Compound	Symmetry	Method	Electronic zero-frequency reflectivity R(0)
melilite-type Ba2ZnGe2OS6	-	ML-r²SCAN	0.126
silver manganese rhodium oxide AgMnRhO4	#74	ML-HSE	0.213
MnGeO4	P42/m	ML-r²SCAN	0.166
C24H30Cl2N2O6	#146	ML-HSE	0.0563
MgInSF5	#2	ML-r²SCAN+U and HSE06	0.0540
nickel oxide Ni5O7	#8	ML-HSE	0.214
Ba2MgO3	P-3m1	ML-r²SCAN	0.107
KMoO(PO4)Cl	#129	ML-HSE	0.0661
SrAgAuGeS4	#5	ML-HSE	0.174
yttrium aluminum nitride YAlN2	#166	ML-HSE	0.174
barium strontium titanium oxide BaSr3Ti4O12	#107	ML-HSE	0.145
Gd2S3	R-3	ML-HSE	0.161
SrPS4	#2	ML-r²SCAN and r²SCAN+rVV10	0.129
Cs2La3ReI2Cl13	#2	ML-HSE	0.078
La2Mg2ZnMoO9	#14	ML-HSE	0.122
titanium nickel bismuth antimonide Ti3Ni4Bi2Sb2	#121	ML-r²SCAN	0.422
scandium zirconium tin oxide Sc2ZrSnO6	#176	ML-HSE	0.127
potassium tin bromide KSn2Br5	#140	ML-r²SCAN and r²SCAN+rVV10	0.139
barium zinc oxide Ba4ZnO5	#87	ML-HSE	0.106
Sr2ZnGe2O7	#113	ML-HSE	0.068
Sr3Pt3S2O11	#5	ML-HSE	0.095
potassium magnesium vanadium oxide KMgV3O9	#1	ML-HSE	0.078
Mg7Co4Si2O18	P21/c	ML-HSE	0.128